Every entry in this file is a machine-learned estimate of what the listed functional would return, not a calculated or measured result. Some random noise has been added.

In the surrogate r²SCAN description of ScNiSi on Si(001) with interstitial iron at the interface (remark: an idealized interface), the segregation energy (negative when the best interface site is more stable than a site inside the semiconductor) is about -2.3 eV.
With exchange and correlation described by surrogate HSE06, the Eb for neutral pair from neutral constituents (positive if bound) for the complex formed by F at a substitutional site and vanadium at a substitutional site in diamond-cubic germanium (No. 227) is about 1.9 eV.
In the surrogate HSE06 description of the Zn interstitial adjacent to the Pt interstitial in zinc-blende Si0.5Ge0.5 (alloy with ordered site occupancy), the E_bind (positive means attraction) for neutral pair from neutral constituents is 0.9 eV.
Surrogate r²SCAN | one zirconium atom in an interstitial position at the interface that Si(001) forms with Rh (fcc) (remark: an idealized interface) | segregation energy per atom (most stable interface position minus a position inside the semiconductor) | about -3.46 eV
For reference, the surrogate r²SCAN interface segregation energy (referenced to the dopant inside the semiconductor, negative if the best interface site attracts it) for the Mg_Si substitutional defect in the interfacial region of Hf2Ga/SiGe(001) (remark: an idealized interface) is -2.6 eV.
